Crystal  Space group  Case  Method  Remark  Result
BaAg2SiSe4  I222  -  ML-r²SCAN+rVV10  -  hole mass 0.37 m_e
SrMg2Si2O7  C2/c, No. 15  300 K  ML-DFT (r2SCAN)  -  isotopically pure lattice thermal conductivity 1.95 W/(m K)
Pd3Sn contact to GaAs(100)  -  -  ML-r²SCAN with HSE06 band edges  this method failed a lab check  electron barrier 0.70 eV
HfTh5C4  C2/m, No. 12  (100) facet  ML-DFT (r2SCAN)  -  surface energy 0.89 J/m2
Ba3Mo2O9  P63/mmc, No. 194  -  ML-hybrid DFT (HSE06)  -  predicted band gap 3.94 eV
amorphous Sr54Ti28Ta18 oxide  -  -  ML-hybrid DFT (HSE06)  a learned potential made the glass  predicted gap with tail states 4.69 eV
ThNbN  P4/nmm, No. 129  -  ML-DFT (r2SCAN)  -  bulk modulus 162 GPa
Tl4PbSe3  I4/mcm, No. 140  (101) facet, from the bulk band edges  ML-r²SCAN+rVV10  -  ionization energy 4.03 eV
Sr2Bi2O2Se3  C2/m  Tb on Sr's site, in the growth that favours it most  ML-r²SCAN with HSE06 band edges  further charges may be stable  formation energy with Fermi level in mid gap 0.59 eV
Sr2Al2Zn8Ga4Co2Ni  R3m  -  ML-DFT (r2SCAN)  -  phonon-limited resistivity at 300 K 35.9 μΩ cm
PdSeO3  P21212  -  ML-r²SCAN+rVV10  without LO-TO splitting  top optical phonon 811 cm-1
ScZnBiS4  P21212, No. 18  -  ML-HSE06 with spin-orbit coupling  -  predicted band gap 1.98 eV
P63/mmc InGaO3(10-12) covered by Cmcm ZrGe2(010)  -  -  ML-r²SCAN+rVV10 with HSE06 band edges  this method failed a lab check  electron barrier -0.29 eV
amorphous SiO2/HfO2 interface modified by an oxide layer of 75 at.% Te and 25 at.% Lu on a cation basis  -  -  ML-DFT (r2SCAN)  a learned potential made the glass; this method failed a lab check; the HfO2 is largely crystalline  threshold shift -0.676 V
Sr2Pa21ZnSi8  F-43m  Si and Pa on each other's sites, charge: 0  ML-DFT (r2SCAN)  -  energy to exchange two nearby atoms 1.15 eV
LaxY1−xScO3 (x = 0.5)/PbSnxTi1−xO3 (x = 0.5) heterojunction on SrTiO3(001)  -  -  an ML model of a dielectric-dependent hybrid + SOC  this method failed a lab check  electron barrier from the first layer into the second -2.39 eV
SrZrxTi1−xO3 (x = 0.5)/PbZrxHf1−xO3 (x = 0.75) heterojunction on La0.5Bi0.5ScO3(001)  -  -  an ML model of a dielectric-dependent hybrid + SOC  this method failed a lab check  electron barrier from the first layer into the second -0.31 eV
interface between crystalline W3AlC4 and HfO2, with 4.5 O/nm² at the interface  -  -  ML-DFT (r2SCAN)  a learned potential made the glass; this method failed a lab check  effective work function 4.15 eV
Na4RhSe2S  P21/c, No. 14  -  ML-r²SCAN+rVV10  -  bulk modulus 34.0 GPa
amorphous La20.2Ti12.5Si4O63.3  -  -  ML-r²SCAN+rVV10  a learned potential made the glass  density 5.26 g/cm³
Sr6Cd2OS7  P3m1, No. 156  (11-20) facet  ML-DFT (r2SCAN)  -  ionization energy 4.56 eV
Sr4Ga3Ag6Sn8Pt7  P-4m2, No. 115  -  ML-DFT (r2SCAN)  -  energy of formation -0.55 eV/atom
Mo2O5  Aea2, No. 41  -  ML-hybrid DFT (HSE06)  -  predicted band gap 0.66 eV
EuBSe3O12  C2/c, No. 15  -  ML-DFT (r2SCAN)  -  mean electron mass 28 m_e
interface between Pb3Ti and ZrO2  -  -  ML-DFT (r2SCAN)  a learned potential made the glass; this method failed a lab check  effective work function 3.91 eV
C2/m MgV2O6(001) on P-421m BaS3(001)  -  -  ML-r²SCAN+rVV10  this method failed a lab check  work of separation 0.35 J/m²
NiSi2 on β-Ga2O3(100)  -  -  ML-DFT (r2SCAN)  -  interface energy 0.50 J/m²
BiLi3S4  Pmn21, No. 31  -  ML-hybrid DFT (HSE06)  -  predicted band gap 2.32 eV
Mg2La on AlGaN2(0001)  -  -  ML-r²SCAN with HSE06 band edges  this method failed a lab check  electron barrier 0.90 eV
HfGe2N4  P63/mmc, No. 194  -  ML-DFT (r2SCAN)  without LO-TO splitting  top optical phonon 875 cm-1
LiB20N20  P-1, No. 2  (100) facet  ML-DFT (PBEsol)  -  work function 4.17 eV
BaS  Fm-3m, No. 225  vacancy-mediated sulfur self-diffusion, ion charge: -2, path: the easiest  ML-r²SCAN+rVV10 on a learned potential's paths  -  migration barrier 1.53 eV